compound & space group & case & theory & remark & result \\
\hline
amorphous La41Al39As12Ta8 oxide & - & - & an ML model of a learned potential & - & density 5.10 g/cm^3 \\
La2O6W(10-10) surface & P-62c & from the bulk band edges & ML-HSE06 & - & ionisation energy 6.84 eV \\
AlRh2Zr(100) surface & Fm-3m & - & ML-r2SCAN & - & work function Φ 4.00 eV \\
Cu2HfMnS4 & Pna21 & - & ML-r2SCAN & - & isotopically pure average lattice thermal conductivity at 300 K (r2SCAN, BTE) 1.56 W m⁻¹ K⁻¹ \\
Ba3MnO15Ta4 & Cmm2 & - & ML-r2SCAN+U & - & effective hole mass 2.77 mₑ \\
Zn(0001)/B-type pentoxide-structured Ta2O5(110) & - & - & ML-r2SCAN+rVV10 with HSE06 band edges & - & electron barrier height 1.60 eV \\
Rb2S5Si2 & C2/c & - & ML-HSE06 & - & predicted Eg 4.32 eV \\
Ir(111)/B-type pentoxide-structured Nb2O5(100) & - & - & ML-r2SCAN+rVV10 with HSE06 band edges & - & electron barrier height 0.80 eV \\
Fm-3m Rb2S(111) on P63mc CdSe(10-10) & - & - & ML-r2SCAN+rVV10 with HSE06 band edges & - & valence-band offset (Rb2S minus CdSe) 0.29 eV \\
Cu6Ge4P12SSi6 & I-43m & - & ML-r2SCAN+rVV10 & - & effective hole mass 0.65 mₑ \\
amorphous Hf65B28P7 & - & - & ML-r2SCAN & a learned potential made the glass & density 12.32 g/cm^3 \\
α-Ga2O3(0001) covered by Ca & - & - & ML-r2SCAN & - & areal energy density of the interface -6.35 J/m² \\
Ni(100) on top of Ba3As2O8(01-15) & - & - & ML-r2SCAN+rVV10 & this method failed a lab check & separation work 1.17 J/m² \\
GaSb/In0.5Ga0.5P grown on In0.625Al0.375As(001) & - & - & ML-HSE06 + SOC & this method failed a lab check & conduction-band offset (In0.5Ga0.5P minus GaSb) -0.40 eV \\
amorphous Al43La33Ta24 oxide & - & - & ML-r2SCAN with HSE06's shift & a learned potential made the glass; this method failed a lab check & predicted band gap energy by the Tauc method 5.29 eV \\
Au13Ca2PV2 & Pmm2 & - & ML-r2SCAN & - & intraband plasma frequency 2.90 eV \\